Machine-learning estimates, not calculations

formula  symmetry  case  functional  result
ferroelectric orthorhombic HfO₂  -  P_O-Sr_Hf pair  ML-predicted HSE  binding energy of the complex for P_O[−1] + Sr_Hf[−2] → (P_O–Sr_Hf)[−3] (positive if bound) -0.35 eV
zinc-blende SiC  -  Pt_C-V_C pair  estimated HSE  binding energy of the complex for Pt_C[−1] + V_C[0] → (Pt_C–V_C)[−1] (positive if bound) 2.92 eV
tetragonal HfSiO₄  I4₁/amd, #141  I_O-Si_Hf pair  ML-predicted HSE  binding energy of the complex for neutral defects (positive if bound) 3.03 eV
β-Ga2O3  C2/m  F on O's site next to W on Ga's site  ML-predicted HSE  binding energy of the complex for F_O[+1] + W_Ga[+3] → (F_O–W_Ga)[+4] (positive if bound) -1.25 eV
rhombohedral LaAlO3  R-3c  W on La's site next to Zr on La's site  surrogate HSE  binding energy of the complex for W_La[+2] + Zr_La[+1] → (W_La–Zr_La)[+3] (positive if bound) 0.07 eV
InP  -  C_P-Na_In pair  ML-HSE  binding energy of the complex for neutral defects (positive if bound) 0.78 eV
Ge  -  Bi_Ge-Cuᵢ pair  ML-predicted HSE  binding energy of the complex for Bi_Ge[+1] + Cuᵢ[+1] → (Bi_Ge–Cuᵢ)[+2] (positive if bound) -0.32 eV
molybdenite (MoS₂)  P6₃/mmc, #194  As_S-V_Mo pair  ML-predicted HSE  binding energy of the complex for As_S[−1] + V_Mo[−1] → (As_S–V_Mo)[−2] (positive if bound) 0.9 eV
cubic Cu₂O  Pn-3m, #224  C_O-Ga_O pair  ML-predicted HSE  binding energy of the complex for C_O[0] + Ga_O[+3] → (C_O–Ga_O)[+3] (positive if bound) 1.56 eV
rutile SnO2  P42/mnm  Sc on Sn's site next to Si on Sn's site  ML-predicted HSE  binding energy of the complex for neutral defects (positive if bound) 0.65 eV
GaSb  -  Cd_Ga-F_Sb pair  ML-estimated HSE  binding energy of the complex for neutral defects (positive if bound) 1.2 eV
h-BN  P6₃/mmc, #194  As_N-Si_B pair  ML-estimated HSE  binding energy of the complex for As_N[0] + Si_B[+1] → (As_N–Si_B)[+1] (positive if bound) 0.28 eV